ML-DFT (r2SCAN) gives DySbTl [P6₃/mmc, no. 194] a reflectivity (550 nm) of 50.8 %.
ML-DFT (r2SCAN) gives MgRhPd₂B [P4/mmm, no. 123] a reflectivity (550 nm) of 63.6 %.
ML-DFT (r2SCAN) gives LaAlGaNi₅ [I4₁/amd, no. 141] a reflectivity (550 nm) of 60.5 %.
ML-DFT (r2SCAN) gives Ti4InOC2 [P-6m2] a reflectivity (550 nm) of 49.6 %.